A fitted model's guesses for known or invented materials (not simulated directly).

rhombohedral CsCeMnNbO6 in R3m; ML-r²SCAN+U; mean electron effective mass: 29 electron masses